Mg4SnN4 in P-1 / ML-r2SCAN+U / Young's modulus E 171 GPa
Y2Au4Zn2Ga intermetallic in I4/mmm / ML-r²SCAN / V/N 19.1 Å³ per atom
cadmium titanium oxide (CdTi3O7) in R3 / ML-r2SCANh, of the electrons alone, at long wavelengths / birefringence 0.122
K2NaLiMg2Po4 in I-4m2 / ML-r2SCAN+rVV10 / mdh* 2.04 m_e